Approximate values from a learned model for materials that may not exist

ML-r²SCAN+rVV10 predicts that a neutral Te vacancy defect in Hg3BeTe4 (space group P-43m, No. 215) (in the tellurium-rich limit) has a formation enthalpy of 1.5 eV.
ML-r2SCAN gives K2VCoH6 (space group Fm-3m, No. 225) an enthalpy of formation of -0.2 eV per atom.
ML-RPBE predicts that MoCr5(0001) (space group P-3m1, No. 164) has a CO adsorption energy (RPBE) of -1.9 eV.
ML-r²SCAN+rVV10 predicts that amorphous In82Sn11Mg7 oxide (remark: a learned potential made the glass) has a Young's modulus of 112 GPa.
ML-r2SCAN predicts that PuRuB4 (space group Cmmm, No. 65) has a K_0 of 229 GPa.
ML-DD-RSH-CAM with spin-orbit coupling gives Hg2SiTe4 (space group I-4, No. 82) a predicted bandgap energy of 1.1 eV.
ML-HSE06 with spin-orbit coupling where it matters, over all directions predicts that SrSnN2 (space group P-4, No. 81) has an average electron effective mass of 0.27 m0.
ML-r²SCAN+rVV10 with HSE06 band edges predicts that a N substitutional on Te in ordered Hg0.25Zn0.75Te (space group Pmn21, No. 31) (remark: further charges may be stable) has a (0/−) defect level above the top of the valence band of 0.0 eV.
ML-r2SCAN predicts that In3Pd3Si (space group C2/m, No. 12) has an enthalpy of formation of -0.5 eV per atom.
ML-r2SCAN predicts that Zn2SnO4 (space group Cc, No. 9) has a predicted bandgap energy of 1.5 eV.
ML-r²SCAN+rVV10 gives Rh(111) on top of β-gallia-structured Ga2O3(010) (remark: this method failed a lab check) a work of separation W_sep of 2.1 J/m².
ML-r²SCAN, from the Fermi surface gives Y6Sc3GaC10 (space group Immm, No. 71) an average plasma frequency of 2.3 eV.
ML-r2SCAN predicts that Sr6HoSc(BO3)6 (space group R-3) has a shear modulus of elasticity of 46 GPa.
ML-HSE06 predicts that F on Se's site in Ba2SeS (space group R-3m) (remark: further charges may be stable) has a (+/0) defect level above the top of the valence band of 2.9 eV.
ML-r2SCAN predicts that a (2-1-13)-oriented surface of Sr3VO4(AsO4) (space group R3, No. 146) has an E_vac − E_VBM of 6.3 eV.
ML-r2SCAN gives Sr3Ca2ScTcO8 (space group P21/c, No. 14) an enthalpy of formation of -3.0 eV per atom.
ML-GW (G0W0 from HSE06) gives Be19B2C9 (space group R3m, No. 160) a predicted bandgap energy of 1.4 eV.
ML-r2SCAN gives the Cd_Ge + Ge_Cd antisite pair in Cd2GeP4 (space group Pnma, No. 62) (charge: 0) an energy required to interchange two atoms on nearby lattice sites of 1.9 eV.
ML-r²SCAN+D3 gives amorphous GeAsTeSe (atomic ratio Ge:As:Te:Se = 20:15:38:27) (remark: a learned potential made the glass) a per-atom formation energy of 0.0 eV per atom.
ML-r²SCAN+rVV10 with HSE06 band edges predicts that P4/nmm Ba2OTe(001) on R-3m CdCl2(0001) has a VBO (film relative to the substrate) of 4.3 eV.
ML-HSE06 + SOC predicts that the junction between Zn0.8125Cd0.0625Mg0.125Te and MgSe0.75Te0.25 on a (001) Zn0.25Cd0.75Se substrate (remark: this method failed a lab check) has a VBO (first layer relative to the second layer) of 1.2 eV.
ML-r2SCAN gives Li11TiAs5 (space group P21/m, No. 11) a static k value of 16.
ML-r2SCAN gives YIn7N8 (space group P3m1, No. 156) a predicted bandgap energy of 0.3 eV.
ML-r²SCAN+rVV10 with HSE06 band edges predicts that Hf(0001) on top of quartz-structured GeO2(0001) has a Schottky barrier height for electrons of 0.8 eV.
ML-r²SCAN with HSE06 band edges gives a K substitutional on Ba in Ba2Ca(BO3)2 (space group C2/m, No. 12) (remark: further charges may be stable) a (0/−) defect level above the top of the valence band of 1.2 eV.
ML-HSE06 + SOC gives the junction between In0.75Ga0.25As0.4375P0.5625 and In0.4375Al0.1875Ga0.375As0.375P0.625 on a (001) In0.75Al0.25As0.1875P0.8125 substrate (remark: this method failed a lab check) a CBO (second layer relative to the first layer) of 0.4 eV.
ML-r2SCAN predicts that YPtAl3 (space group I4mm) has a K_0 of 108 GPa.
ML-r²SCAN+rVV10 with HSE06 band edges predicts that an As self-interstitial in K2LiInAs2 (space group Cmce, No. 64) (remark: further charges may be stable) has a (+/0) defect level above the top of the valence band of 0.6 eV.
ML-r2SCAN gives ZrCoBi (space group F-43m, No. 216) an average lattice thermal conductivity κ_L at room temperature without isotope scattering (Boltzmann transport equation, r2SCAN) of 19 W/mK.
ML-r²SCAN+rVV10 predicts that W(111)/ML GaSe has an unrelaxed work of separation W_sep of 3.7 J/m².
ML-r2SCAN predicts that Rb3Am(PO4)2 (space group P-3m1, No. 164) has an enthalpy of formation of -2.7 eV per atom.
ML-r²SCAN+rVV10 with HSE06 band edges gives P21/m Pt6Si5(001) deposited on R-3m TlBiS2(0001) (remark: this method failed a lab check) a Schottky barrier height for electrons of -0.3 eV.